Estimated by a model fitted to DFT

cubic SrTl (100) on top of cubic BeSe (110) / ML-estimated r2SCAN+rVV10 (remark: this method failed a lab check: work of separation) / work of separation (WoS): 0.79 J/m²